Crystal & Symmetry & Functional & ρ(300 K) [μΩ cm] \\
\hline
LiDy2V2Fe4B12 & P-6m2 & ML-r²SCAN & 57 \\
As3Rh6SiSr & P-6m2 & ML-r²SCAN & 41.3 \\
IrCoB & Fmmm & ML-GGA-PBEsol & 37.1 \\
GdInPd & P-62m & ML-r²SCAN & 56 \\
Al3B3C6Mo8Y4 & C2/c & ML-GGA-PBEsol & 127 \\
CaGa3In3Ir4 & Cm & ML-r²SCAN & 37.3 \\
Se4SnZr & P2/m & ML-r²SCAN & 109 \\
N3Ta2Zr2 & C2/m & ML-r²SCAN & 35.3 \\
Ir5Sc4Y & P4/mmm & ML-GGA-PBEsol & 5.1 \\
Ni3BiN & Pm-3m & ML-PBEsol with spin–orbit coupling & 36.8 \\
Ag2Al6CaGe6Mg6Zn6 & I4mm & ML-GGA-PBEsol & 17.5 \\
As3Ni4Rb & P4/mmm & ML-r²SCAN & 30.7 \\
BaSr2Sn2P4Pt11 & P1 & ML-r²SCAN & 78 \\
K7O28Sc14Sr8 & Cmmm & ML-r²SCAN & 29.4 \\
ReB3 (rhenium triboride) & R-3m & ML-r²SCAN & 18.2 \\
Ca3In5Sc2Y12 & P4/mmm & ML-r²SCAN & 130 \\